Estimates from a network trained on simulations (not first-principles results):

[ML-r2SCAN] Na₃Ta(O₂)₄ (I4̄2m): maximum clamped-film piezoelectric constant e31,f = 0.80 C/m2
[ML-r2SCAN] Ag₂Se₃ (Fdd2): maximum clamped-film piezoelectric constant e31,f = 0.326 C/m2
[ML-r2SCAN+rVV10 and r2SCAN] Li₂MgSnS₄ (I4̄2m): maximum clamped-film piezoelectric constant e31,f = 0.317 C/m2
[ML-r2SCAN+rVV10 and r2SCAN] ordered Sn₀.₇₅Ge₀.₂₅Te₀.₅Se₀.₅ (Pm): maximum clamped-film piezoelectric constant e31,f = 1.13 C/m2
[ML-r2SCAN] Sr₂Li₂Pt₃F₁₈ (P321): maximum clamped-film piezoelectric constant e31,f = 0.076 C/m2
[ML-r2SCAN+U and HSE06] In₃MnO₇ (C222₁): maximum clamped-film piezoelectric constant e31,f = 0.260 C/m2
[ML-PBEsol+U] VGeRuO6 (P42nm): maximum clamped-film piezoelectric constant e31,f = 0.352 C/m2
[ML-r2SCAN+rVV10 and r2SCAN] ordered Mg₀.₅Zn₀.₅Se (Pna2₁): maximum clamped-film piezoelectric constant e31,f = 0.273 C/m2
[ML-r2SCAN] BWN3 (R3c): maximum clamped-film piezoelectric constant e31,f = 3.35 C/m2
[ML-r2SCAN and HSE06] Cu₂VO₃(AsO₄) (Cm): maximum clamped-film piezoelectric constant e31,f = 0.63 C/m2
[ML-r2SCAN+rVV10 and r2SCAN] YAgSSe (P2₁): maximum clamped-film piezoelectric constant e31,f = 0.333 C/m2
[ML-r2SCAN+U and HSE06] SLiNbO₆ (P4₂nm): maximum clamped-film piezoelectric constant e31,f = 0.94 C/m2
[ML-r2SCAN+U and PBEsol+U] Co₃ZnSe₄ (P4̄3m): maximum clamped-film piezoelectric constant e31,f = 0.108 C/m2
[ML-r2SCAN] Zn2AlPN4 (Pc): maximum clamped-film piezoelectric constant e31,f = 0.73 C/m2
[ML-r2SCAN] RaAgAuGeS₄ (C2): maximum clamped-film piezoelectric constant e31,f = 0.292 C/m2
[ML-r2SCAN+rVV10 and r2SCAN] ordered MgSn₀.₁₂₅Ge₀.₈₇₅As₁.₅P₀.₅ (P1): maximum clamped-film piezoelectric constant e31,f = 0.131 C/m2
[ML-r2SCAN] La₂Bi₂GeS₈ (Cmc2₁): maximum clamped-film piezoelectric constant e31,f = 0.86 C/m2
[ML-r2SCAN and HSE06] SrTaRuO₆ (P312): maximum clamped-film piezoelectric constant e31,f = 0.53 C/m2
[ML-r2SCAN and HSE06] Gd₅Sc₁₁O₂₄ (P1): maximum clamped-film piezoelectric constant e31,f = 0.075 C/m2
[ML-r2SCAN+rVV10 and r2SCAN] Be3Hg3Se2S4 (C2): maximum clamped-film piezoelectric constant e31,f = 0.42 C/m2
[ML-r2SCAN+rVV10 and r2SCAN] LiAlB₂ (I4̄2d): maximum clamped-film piezoelectric constant e31,f = 0.48 C/m2
[ML-r2SCAN] Ta12WO33 (P31c): maximum clamped-film piezoelectric constant e31,f = 0.124 C/m2
[ML-r2SCAN] ordered AgGe₀.₅Sn₀.₅Se₂ (Pmn2₁): maximum clamped-film piezoelectric constant e31,f = 0.39 C/m2
[ML-r2SCAN] Er₃AgSiS₇ (P6₃): maximum clamped-film piezoelectric constant e31,f = 1.22 C/m2
[ML-r2SCAN+rVV10 and r2SCAN] Ga₂FeAs₃ (I4̄m2): maximum clamped-film piezoelectric constant e31,f = 0.223 C/m2
[ML-r2SCAN] Ag₂MgSiS₄ (I4̄2m): maximum clamped-film piezoelectric constant e31,f = 0.37 C/m2
[ML-r2SCAN] LaGa₃Sc₄O₁₂ (P6̄m2): maximum clamped-film piezoelectric constant e31,f = 0.41 C/m2
[ML-r2SCAN] Sr₃Ho₄O₉ (R3): maximum clamped-film piezoelectric constant e31,f = 0.36 C/m2
[ML-r2SCAN] K4BaY4V6O24 (R3c): maximum clamped-film piezoelectric constant e31,f = 0.201 C/m2
[ML-r2SCAN and HSE06] Cu₂TaO₃(PO₄) (Cm): maximum clamped-film piezoelectric constant e31,f = 0.85 C/m2
[ML-r2SCAN+rVV10 and r2SCAN] Ca₂ZnSb₂ (Cmc2₁): maximum clamped-film piezoelectric constant e31,f = 1.69 C/m2
[ML-r2SCAN+rVV10 and PBEsol+U] CuCrAs₂Se₆ (C2): maximum clamped-film piezoelectric constant e31,f = 0.314 C/m2